Rough figures, taken from calculations and perturbed at random

Q: What does approximate HSE06 give for La on Hf moving with a neighbouring V_Hf in the -5 charge state in polar orthorhombic HfO2 (remark: The r2SCAN search in 96 sites also met a path whose top is at only about 2.7 eV)?
A: The migration energy (within the (0 1 0) plane) is 2.96 eV.

Task: estimate the approximate HSE06 result for P substituting for In in the first coordination shell of the In monovacancy in zinc-blende InP (remark: P_In–v_In(+1) can rearrange into a lower defect; P_In–v_In can rearrange into a lower defect).
Answer: E_C − ε(+1/0) 0.9 eV

Q: What does approximate HSE06 give for the nearest-neighbour pair of one Si atom in place of a host C atom and the Mg_Si substitutional defect in 4H-SiC?
A: The binding energy (positive if they attract) (Mg_Si(-1) + Si_C(0) → Mg_Si–Si_C(-1)) is 0.77 eV.

Q: What does approximate HSE06 give for a complex of chlorine replacing an oxygen atom and interstitial fluorine in m-ZrO2 (remark: the host may rearrange around F_i(0); F_i can rearrange into a lower defect)?
A: The E_B (neutral) is 4.4 eV.